Approximate values: calculated results with some random noise added.

The approximate DFT (r2SCAN) migration barrier for 3D percolation for Zr interstitial migration in zinc-blende GaSb (F4̄3m, charge state +1, unpaired electrons: 3) (remark: If the spin changes on the way, to 1 unpaired electrons, the barrier in r2SCAN could be as low as 1.47 eV) is 2.3 eV.
Evaluating the barrier to migration along the (0 0 1) plane for Pt migration by the interstitial mechanism in YOF (R-3m, rhombohedral, charge 0) with approximate hybrid DFT (HSE06) gives about 1.3 eV.
With the approximate hybrid DFT (HSE06) functional, the migration barrier for 3D percolation for W interstitial migration in garnet Al₅Y₃O₁₂ (Ia3̄d, charge state +2, unpaired electrons: 2) works out to about 1.24 eV.
Approximate DFT (r2SCAN) puts the barrier to migration along the (0 0 1) plane for migration of the S_O–Vac_O pair in wurtzite BeO (P6₃mc, charge state 0) (remark: At the highest saddle the closed shell isn't the lowest electronic state) at 5.3 eV.
What does approximate DFT (r2SCAN) give for the migration barrier for 3D percolation of N interstitial migration in rhombohedral TaLiO₃ (R3c, charge state -3)? about 1.4 eV.
The migration barrier for 3D percolation obtained with approximate DFT (r2SCAN) for migration of the Zn_Al–Vac_Al pair in fcc Al (Fm3̄m) is 1.1 eV.
Note on B migration by the interstitial mechanism in Si2N2O (Cmc21, orthorhombic, charge +3): Em along [0 0 1] with approximate hybrid DFT (HSE06) is 1.12 eV.
With exchange and correlation described by approximate DFT (r2SCAN), the migration barrier for 3D percolation for migration of the Mn_Ti–Vac_Ti pair in rock-salt TiC (Fm3̄m) (remark: The search reached its limit of time before it had tried every likely hop, so a lower path is likelier than usual; The C atoms round a vacancy of Ti can bond to each other in many ways, of which a search meets only some) is about 6.06 eV.
